Estimates for ideal, clean interfaces

ML-estimated r2SCAN+rVV10 run on cubic PdSb2(110) grown on hexagonal ZrTe(10-11) finished: separation work = 2.18 J/m2
ML-estimated r2SCAN+rVV10 run on hexagonal Zr(10-11) grown on tetragonal Mo2N(101) finished: separation work = 4.53 J/m2
ML-estimated r2SCAN+rVV10 run on tetragonal Hf3Si2(110) grown on rhombohedral YOF(0001) (remark: this method failed a lab check: work of separation) finished: separation work = 1.28 J/m2
ML-estimated r2SCAN+rVV10 run on hexagonal Ta3AlC2(0001) grown on cubic ScSb(100) finished: separation work = 2.78 J/m2
ML-estimated r2SCAN+rVV10 run on I4/mcm CuAl2(110) on Pm-3m ThTe(111) finished: separation work = 2.31 J/m2
ML-estimated r2SCAN+rVV10 run on cubic Ag(100) grown on hexagonal LaZn5(10-10) finished: separation work = 2.08 J/m2
ML-estimated r2SCAN+rVV10 run on Cmcm Pd3Te2(110) on Pnma YF3(101) (remark: this method failed a lab check: work of separation) finished: separation work = 0.47 J/m2
ML-estimated r2SCAN+rVV10 run on hexagonal AlTi4N3(0001) grown on cubic TiN(100) finished: separation work = 3.15 J/m2
ML-estimated r2SCAN+rVV10 run on orthorhombic BaZnOS(010) grown on tetragonal Cu2S(101) finished: separation work = 0.55 J/m2
ML-estimated r2SCAN+rVV10 run on Pb(001) on GeO2(101) (rutile structure) (remark: this method failed a lab check: a work of adhesion's change between two substrates) finished: ideal work of separation (W_sep) = 0.7 J/m2
ML-estimated r2SCAN+rVV10 run on cubic ScNiSb(110) grown on cubic PbSe(110) finished: separation work = 1.95 J/m2
ML-estimated r2SCAN+rVV10 run on cubic ThN(100) grown on tetragonal Pd4Se(110) finished: separation work = 3.59 J/m2
ML-estimated r2SCAN+rVV10 run on tetragonal MoSi2(101) grown on cubic YPt3(110) finished: separation work = 4.52 J/m2
ML-estimated r2SCAN+rVV10 run on orthorhombic SrTa2O6(001) grown on cubic SrTiO3(110) finished: separation work = 2.23 J/m2
ML-estimated r2SCAN+rVV10 run on tetragonal MnIr(101) grown on cubic LaZn(100) finished: separation work = 3.1 J/m2
ML-estimated r2SCAN+rVV10 run on Pt(001) on CoSi(110) (FeSi type) (remark: this method has passed no lab check, and failed one on pairs that react) finished: ideal work of separation (W_sep) = 4.2 J/m2
ML-estimated r2SCAN+rVV10 run on Fm-3m Co(111) on Pnma Ru2Si(001) finished: separation work = 3.97 J/m2
ML-estimated r2SCAN+rVV10 run on TiN(001) on Bi2O3(−101) (bismite type) (remark: this method failed a lab check: a work of adhesion's change between two substrates) finished: ideal work of separation (W_sep) = 1.26 J/m2
ML-estimated r2SCAN+rVV10 run on Sb(0001) on Nb2C(0001) (anti-CdI2 type) (remark: this method has passed no lab check, and failed one on pairs that react) finished: ideal work of separation (W_sep) = 2.16 J/m2
ML-estimated r2SCAN+rVV10 run on orthorhombic Y4C5(010) grown on cubic Al(111) finished: separation work = 2.24 J/m2
ML-estimated r2SCAN+rVV10 run on cubic Ti3AlN(100) grown on hexagonal Cr2AlC(0001) finished: separation work = 4.34 J/m2
ML-estimated r2SCAN+rVV10 run on Pb(001) on Mo-terminated Mo3Si(110) (A15 type) (remark: this method has passed no lab check, and failed one on pairs that react) finished: ideal work of separation (W_sep) = 2.57 J/m2
ML-estimated r2SCAN+rVV10 run on R-3m NaYS2(0001) on P63/mmc MoTe2(0001) finished: separation work = 0.27 J/m2
ML-estimated r2SCAN+rVV10 run on cubic LuIr2(111) grown on trigonal Ti6O(10-10) finished: separation work = 5.49 J/m2